melt-quenched amorphous Ge0.14As0.27Sb0.3Te0.13Se0.16 / ML-hybrid DFT (HSE06) (remark: a learned potential made the glass) / predicted gap without tail states 1.39 eV